Estimated by a model fitted to DFT

## monoclinic HfO2 [P21/c], Sc on Hf's site next to interstitial N
ML-predicted HSE06 results
remark: shallow levels aren't counted
transition level above valence band (-2/-4): 3.94 eV

## ordered zinc-blende InGaAs2 [P-4m2], Si interstitial migration, q=0
ML-r2SCAN results
migration barrier: 0.54 eV

## monoclinic HfZrO4 [Pc], Cu–Fe defect pair (Cu_Zr–Fe_Zr), chemically ordered alloy
surrogate HSE06 results
binding energy (positive if they attract) (between neutral defects): 0.6 eV

## MgO, vacancy-mediated Sn diffusion on the Mg sublattice, q=-2
ML-estimated HSE06 results
migration barrier: 2.45 eV

## monoclinic ZrO2, Ca–Cu defect pair (Ca_Zr–Cu_i)
surrogate HSE06 results
remark: shallow levels aren't counted
transition level above valence band (+1/0): 0.94 eV

## bixbyite In2O3 [Ia-3], Cl on O's site next to interstitial Na
ML-estimated HSE06 results
binding energy (positive if they attract) (between neutral defects): -0.29 eV

## GaAs, Li–N defect pair (Li_i–N_i)
estimated HSE06 results
binding energy (positive if they attract) (Li_i(+1) + N_i(0) → Li_i–N_i(+1)): 0.38 eV

## quartz (SiO2) [P3_221], Be–O defect pair (Be_i–O_i)
surrogate HSE06 results
binding energy (positive if they attract) (between neutral defects): 5.71 eV

## cubic C [Fd-3m], interstitial Be paired with interstitial vanadium
ML-estimated HSE06 results
binding energy (positive if they attract) (between neutral defects): 2.38 eV

## InP, Ga–Mg defect pair (Ga_P–Mg_In)
ML-HSE06 results
remark: shallow levels aren't counted
transition level above valence band (0/-1): 0.97 eV

## cassiterite (SnO2), Cr–O defect pair (Cr_i–O_i)
estimated HSE06 results
remark: shallow levels aren't counted
transition level above valence band (+1/0): 2.53 eV

## cubic CaF2, As–O defect pair (As_Ca–O_i)
ML-estimated HSE06 results
remark: shallow levels aren't counted
transition level above valence band (0/-1): 4.01 eV

## LaAlO3 [R-3c], Cd migration by the interstitial mechanism, rhombohedral, charge +2
ML-predicted r2SCAN results
migration barrier: 1.22 eV

## β-Si3N4 [P6_3/m], Pd interstitial migration, q=+2
estimated r2SCAN results
migration barrier: 0.39 eV

## bixbyite Y2O3 [Ia-3], vacancy-mediated Se diffusion on the O sublattice, q=-2
estimated HSE06 results
migration barrier: 3.31 eV

## ZnSe [F-43m], As migration by the interstitial mechanism, zinc-blende, charge -1
ML-estimated r2SCAN results
migration barrier: 0.65 eV